Surrogate-model predictions

| Compound | Symmetry | Case | Functional | Result |
|---|---|---|---|---|
| monoclinic HfO2 | P21/c | one Cu atom in an interstitial position and interstitial O side by side | ML-HSE06 | neutral binding energy 3.91 eV |
| β-Si3N4 | - | complex of substitutional lithium on the silicon sublattice and titanium replacing a silicon atom | surrogate HSE06 | complex binding energy, Li_Si(-2) + Ti_Si(0) → Li_Si–Ti_Si(-2) 0.38 eV |